Surrogate-model predictions for known or invented materials (not simulated directly):

[ML-HSE06] NiTeO₂ [#47]: density = 6.01 g/cm³
[ML-r²SCAN] TiFeGeSn [#216]: mean sound speed = 2.76 km/s